Estimates from a network trained on simulations for real and hypothetical materials

At the ML-r²SCAN+rVV10 level, BaBePtI₆Cl₂ (P1̄, No. 2) shows an electron DOS effective mass of 2.2 m_e.
At the ML-r²SCAN+rVV10 level, C14H14CdI4O4 (Iba2) shows an electron DOS effective mass of 6 m_e.
According to ML-r²SCAN+rVV10, C₁₉H₁₄IN (P1̄, No. 2) has an electron DOS effective mass of 7 m_e.
At the ML-r²SCAN+U level, Ba₂HgTeO₆ (Fm3̄m, No. 225) shows an electron DOS effective mass of 0.21 m_e.
At the ML-r2SCAN level, AgAl(SeO₄)₂ (P3̄, No. 147) shows an electron DOS effective mass of 0.5 m_e.
At the ML-r2SCAN level, HgGaO(BO3) (Pccn) shows an electron DOS effective mass of 0.4 m_e.
According to ML-r²SCAN+rVV10, K₂CuAsBr₆ (C2, No. 5) has an electron DOS effective mass of 0.7 m_e.
At the ML-r²SCAN+U level, Co₃Mn₃Ti₂O₁₆ (Cm, No. 8) shows an electron DOS effective mass of 10 m_e.
According to ML-r2SCAN, K₅Pr₄Si₄O₁₆F (I4̄, No. 82) has an electron DOS effective mass of 0.8 m_e.
According to ML-r2SCAN, Au₂Al₂TePo₃ (C2, No. 5) has an electron DOS effective mass of 0.12 m_e.
At the ML-r²SCAN+rVV10 level, BaCa₂S₃ (P2₁/c, No. 14) shows an electron DOS effective mass of 0.8 m_e.
At the ML-r²SCAN+rVV10 level, La₆H₅NO₄S (P2₁/c, No. 14) shows an electron DOS effective mass of 3 m_e.
At the ML-r²SCAN+U+rVV10 level, LaInI6 (C2/m) shows an electron DOS effective mass of 1.1 m_e.
According to ML-r²SCAN+rVV10, Si₇H₆FNS (P1̄, No. 2) has an electron DOS effective mass of 1.7 m_e.
According to ML-r2SCAN, Lu₂SnO₄ (P1̄, No. 2) has an electron DOS effective mass of 1.3 m_e.
According to ML-r²SCAN+rVV10, OBr (P4/nmm, No. 129) has an electron DOS effective mass of 3 m_e.
At the ML-r2SCAN level, SrCa2Zr2Se7 (Imm2) shows an electron DOS effective mass of 1.0 m_e.
At the ML-r²SCAN+rVV10 level, CuAl₂Cl₈ (P2₁/c, No. 14) shows an electron DOS effective mass of 16 m_e.
At the ML-r²SCAN+rVV10 level, LiCdSCl (P3m1, No. 156) shows an electron DOS effective mass of 0.4 m_e.
According to ML-r2SCAN, Tl₆Ti₂O₇ (P3̄, No. 147) has an electron DOS effective mass of 1.1 m_e.
At the ML-r2SCAN level, Na₆ZnSi₂ (C2/m, No. 12) shows an electron DOS effective mass of 0.6 m_e.
According to ML-r²SCAN+rVV10, RbNa₅As₂ (Immm, No. 71) has an electron DOS effective mass of 0.13 m_e.
At the ML-r²SCAN+rVV10 level, C15H13NO7Se (P-1) shows an electron DOS effective mass of 8 m_e.
At the ML-r2SCAN level, K₂Mg₃Mo₆O₁₆ (P3̄m1, No. 164) shows an electron DOS effective mass of 11 m_e.